ML-r2SCAN gives Ge2Ir3O9 (space group R3m) an unscreened plasma frequency of 1.11 eV. ML-r2SCAN predicts that Mg4Ti (space group Ibam) has an unscreened plasma frequency of 3.54 eV. ML-r2SCAN gives orthorhombic tantalum tungsten molybdenum boride (TaW2MoB4) (space group Pmm2) an unscreened plasma frequency of 5.97 eV. ML-r2SCAN gives monoclinic Sc6GaC2Se3 (space group C2/m) an unscreened plasma frequency of 2.49 eV. ML-r2SCAN gives Hg10BiTe4Se4S (space group P-3m1) an unscreened plasma frequency of 2.17 eV. ML-r2SCAN predicts that Y6HfSc3V2P12 (space group P-3m1) has an unscreened plasma frequency of 1.83 eV. ML-r2SCAN gives tetragonal AlCo3 intermetallic (space group I4/mmm) an unscreened plasma frequency of 6.29 eV. ML-r2SCAN+rVV10 predicts that hexagonal PPdSb (space group P6_3/mmc) has an unscreened plasma frequency of 5.75 eV.